Neural-network predictions for materials that may not exist (not simulated directly).

According to ML-DFT (r2SCAN), Dy3Ni9Ge3W6C in P222, orthorhombic has a direction-averaged coefficient of linear thermal expansion (CLTE) at 300 K of 7.8 10⁻⁶/K.

According to ML-DFT (r2SCAN), Pd5PtAl6 in C2/m, monoclinic has a direction-averaged coefficient of linear thermal expansion (CLTE) at 300 K of 12.1 10⁻⁶/K.

According to ML-r²SCAN, quasi-harmonic to first order, NbCuRu in Pnma, orthorhombic has a mean linear thermal expansion coefficient at 300 K from r2SCAN of 8.2 10⁻⁶/K.

At the ML-r²SCAN+rVV10 level, Cd3MgTe4 in I41/a shows a direction-averaged coefficient of linear thermal expansion (CLTE) at 300 K of 4.6 10⁻⁶/K.

According to ML-DFT (r2SCAN), Co7NiSi16 in Fm-3m has a direction-averaged coefficient of linear thermal expansion (CLTE) at 300 K of 8.2 10⁻⁶/K.

At the ML-DFT (r2SCAN) level, Sr4PdO6 in R-3c shows a direction-averaged coefficient of linear thermal expansion (CLTE) at 300 K of 11.9 10⁻⁶/K.

At the ML-DFT (r2SCAN) level, LaMnAgGe2 in I-4m2 shows a direction-averaged coefficient of linear thermal expansion (CLTE) at 300 K of 14.1 10⁻⁶/K.

According to ML-DFT (r2SCAN), Ti2InC in P63/mmc, hexagonal has a direction-averaged coefficient of linear thermal expansion (CLTE) at 300 K of 7.6 10⁻⁶/K.

According to ML-DFT (r2SCAN), Ba8HfZr7O24 in P-3m1 has a direction-averaged coefficient of linear thermal expansion (CLTE) at 300 K of 8.2 10⁻⁶/K.

At the ML-r²SCAN, quasi-harmonic to first order level, Ba2Al5Si3 in P21/m, monoclinic shows a mean linear thermal expansion coefficient at 300 K from r2SCAN of 14.4 10⁻⁶/K.

At the ML-DFT (r2SCAN) level, SrZn2Sn2 in P4/nmm, tetragonal shows a direction-averaged coefficient of linear thermal expansion (CLTE) at 300 K of 18.3 10⁻⁶/K.

According to ML-r²SCAN+rVV10, quasi-harmonic to first order, RuAu3P3 in P21/m, monoclinic has a mean linear thermal expansion coefficient at 300 K from r2SCAN of 9.1 10⁻⁶/K.